Provenance: each value below was estimated by a machine-learned model emulating the named method, and none was calculated or measured. Some random noise has been added.

Within ML-HSE06, the pair binding energy for SiGe with an empty Ge lattice site sitting right next to a single N atom replacing Ge (remark: all defects neutral) comes to 2.28 eV.
Within ML-r2SCAN, the segregation energy (dopant energy at the best interface site minus that inside the semiconductor) for the Al_i defect at the interface of Si(001) with an overlayer of LaZn (remark: an idealized interface) comes to -3.3 eV.
What does ML-r2SCAN+rVV10 give for the relaxed separation energy per unit area of Al3Sc(111)/Al-ended 211 MAX-type V2AlC(0001) with Si at a coverage of 1/2 ML between film and substrate (remark: this method has passed no lab check, and failed one on pairs that react)? 2.0 J/m2.
[ML-HSE06] The binding energy (cost of moving the two defects far apart, all species neutral) for the nearest-neighbour pair of substitutional Ni and one Li atom in place of a host Si atom in Si is about 1.3 eV.
